Machine-learning estimates, not calculations

compound, space group, case, functional, remark, result
HfO2, Pca21, interstitial Cr next to interstitial Li, estimated hybrid DFT (HSE06), shallow levels aren't counted, (+2/+1) CTL above the VBM 3.57 eV
theta-Al2O3, C2/m, Ge on Al's site next to interstitial Li, estimated hybrid DFT (HSE06), shallow levels aren't counted, (0/-2) CTL above the VBM 6.54 eV
α-quartz SiO2, P3221, Ga on O's site next to interstitial Fe, ML-predicted hybrid DFT (HSE06), shallow levels aren't counted, (+4/+3) CTL above the VBM 0.59 eV
cubic diamond (C), -, Te–vacancy pair (Te(C)–Vac(C)), estimated hybrid DFT (HSE06), shallow levels aren't counted, acceptor ionization energy (0/-1) 3.17 eV
4H-SiC, -, Cl–Be defect pair (Cl(C)–Be(i)), estimated hybrid DFT (HSE06), shallow levels aren't counted, acceptor ionization energy (0/-1) 2.75 eV
cubic Y2O3, -, N–Sc defect pair (N(O)–Sc(Y)), ML-predicted hybrid DFT (HSE06), shallow levels aren't counted, (+2/0) CTL above the VBM 1.98 eV
MgO, Fm-3m, "interstitial Cr next to interstitial vanadium (V, which isn't a vacancy)", ML-hybrid DFT (HSE06), shallow levels aren't counted, (+6/+5) CTL above the VBM 1.06 eV